| Crystal | Space group | Functional | Formation enthalpy [eV atom⁻¹] |
|---|---|---|---|
| KHf4Ta2N9 | P-1 | ML-DFT-r2SCAN | -1.5 |
| Y3Fe4Re8Au3 | Pmm2 | ML-DFT-r2SCAN | -0.2 |
| Cd18Ni49Pt6Rh6 | I-4m2 | ML-DFT-r2SCAN | 0.0 |
| Ca2H3B5O11 | C2 | ML-DFT-r2SCAN | -2.5 |